Machine-learning estimates, not calculations

Within ML-hybrid DFT (HSE06), Ca on Hf's site next to Ca on Hf's site in monoclinic HfO2 (P21/c) (remark: shallow levels aren't counted) is found to have a (2-/4-) thermodynamic transition level above the valence band edge of 2.04 eV.